Estimated by a model fitted to DFT

[ML-estimated HSE] theta-Al2O3, yttrium-nitrogen pair (Y_Al–N_i): complex binding energy (isolated defects minus complex) for Fermi energy at the conduction band edge = 0.36 eV
[surrogate HSE] ZnTe, aluminum-copper pair (Al_Zn–Cu_i): complex binding energy (isolated defects minus complex) for Al_Zn^{•} + Cu_i′ ⇌ (Al_Zn–Cu_i)^{×} = 0.64 eV
[ML-estimated HSE] Si, platinum-chromium pair (Pt_Si–Cr_i): complex binding energy (isolated defects minus complex) for neutral defects = 1.62 eV
[ML-predicted HSE] ferroelectric orthorhombic HfO2, tantalum-lithium pair (Ta_Hf–Li_i): complex binding energy (isolated defects minus complex) for Ta_Hf′′′ + Li_i^{•} ⇌ (Ta_Hf–Li_i)′′ = 1.22 eV